Estimates, from a fitted model

# ML-estimated bandgap [eV]; ML-estimated thermal conductivity λ [W/(m K)]
Dy3Al0.5Si0.6P0.4S7 | 2.48 1.03
BiOBr₀.₃I₀.₇ | 1.80 0.88
BaCoTeF | 0.98 1.73
Zn₁.₅Ba₀.₅LaAg₅S₆ | 1.82 0.372
Na₂PtC₄Br₂N₄ | 3.47 1.55
Al₀.₆Bi₁.₄Te₃ | 0.33 0.76
Co₀.₀₅Cu₁.₉₅AgBiF₈ | 2.94 0.96
MgTaNO2 | 2.95 5.0